(Ta₂O₅)₀.₅₅₃(B₂O₃)₀.₂₀₂(TiO₂)₀.₂₄₆ glass / ML-r2SCAN+rVV10 (remark: a learned potential made the glass) / mass density: 6.14 g/cc
Pb₂₇Ge₂₃Se₅₀ glass (at.%) / ML-r2SCAN+rVV10 (remark: a learned potential made the glass) / mass density: 5.89 g/cc
amorphous In47Sn27W14Ga12 oxide / ML-r2SCAN+rVV10 (remark: a learned potential made the glass) / mass density: 6.68 g/cc
(Ta₂O₅)₀.₄₄₁(SrO)₀.₃₅₃(HfO₂)₀.₁₇₆(Lu₂O₃)₀.₀₂₉ glass / ML-r2SCAN+rVV10 (remark: a learned potential made the glass) / mass density: 7.34 g/cc
Ag₁₇Y₁₆Se₆₇ glass (at.%) / ML-r2SCAN+rVV10 (remark: a learned potential made the glass) / mass density: 5.66 g/cc
amorphous Sb46Ge15Te39 / ML-r2SCAN+rVV10 (remark: a learned potential made the glass) / mass density: 5.89 g/cc
amorphous Zr39Ti38Hf23 oxide / ML-r2SCAN+rVV10 (remark: a learned potential made the glass) / mass density: 5.89 g/cc
Ge₄₁Te₄₀Se₁₉ glass (at.%) / ML-r2SCAN+rVV10 (remark: a learned potential made the glass) / mass density: 5.15 g/cc
Zn₁₃Ge₉Si₄₉As₂₉ glass (at.%) / ML-r2SCAN+rVV10 (remark: a learned potential made the glass) / mass density: 4.14 g/cc
(Al₂O₃)₀.₄₆(CaO)₀.₅₄ glass / ML-r2SCAN+rVV10 (remark: a learned potential made the glass) / mass density: 2.95 g/cc
(B₂O₃)₀.₈₁(Bi₂O₃)₀.₁₉ glass / ML-r2SCAN+rVV10 (remark: a learned potential made the glass) / mass density: 3.84 g/cc
amorphous Al60Si22B18 oxide / ML-r2SCAN+rVV10 (remark: a learned potential made the glass) / mass density: 2.70 g/cc
amorphous Ti58Nb42 oxide / ML-r2SCAN+rVV10 (remark: a learned potential made the glass) / mass density: 4.21 g/cc
(PbO)₀.₆₉₉(Bi₂O₃)₀.₂₂₇(BaO)₀.₀₇₄ glass / ML-r2SCAN+rVV10 (remark: a learned potential made the glass) / mass density: 8.03 g/cc
amorphous In48Ge29Ni23 oxide / ML-r2SCAN+rVV10 (remark: a learned potential made the glass) / mass density: 5.95 g/cc
Ni₄₆Ta₁₁N₄₃ glass (at.%) / ML-r²SCAN (remark: a learned potential made the glass) / mass density: 7.79 g/cc
amorphous Hf36La29Al19Ta16 oxide / ML-r2SCAN+rVV10 (remark: a learned potential made the glass) / mass density: 7.29 g/cc
amorphous Sn59Al24In17 oxide / ML-r2SCAN+rVV10 (remark: a learned potential made the glass) / mass density: 6.04 g/cc
Hf₀.₇₂Al₀.₁₄Zr₀.₀₈In₀.₀₆O₀.₇₇₈N₀.₇₄₈ glass / ML-r2SCAN+rVV10 (remark: a learned potential made the glass) / mass density: 8.81 g/cc
Hf₂₄Ge₂₆As₃₃Te₁₇ glass (at.%) / ML-r2SCAN+rVV10 (remark: a learned potential made the glass) / mass density: 7.43 g/cc
(HfO₂)₀.₆₄(SrO)₀.₂₆(MgO)₀.₁ glass / ML-r2SCAN+rVV10 (remark: a learned potential made the glass) / mass density: 7.56 g/cc
Zn₂₁Ge₃₆Se₂₄S₁₉ glass (at.%) / ML-r2SCAN+rVV10 (remark: a learned potential made the glass) / mass density: 4.48 g/cc
amorphous Al67Nb21Y12 oxide / ML-r2SCAN+rVV10 (remark: a learned potential made the glass) / mass density: 3.95 g/cc
glassy Ti₆₂Mo₃₈ (at.%) / ML-r²SCAN (remark: a learned potential made the glass) / mass density: 6.62 g/cc